Q: What does ML-DFT-r2SCAN give for cubic Ge<sub>3</sub>NbN<sub>4</sub> (No. 221)?
A: The direction-averaged coefficient of linear thermal expansion (CLTE) at 300 K is 14.4 ppm/°C.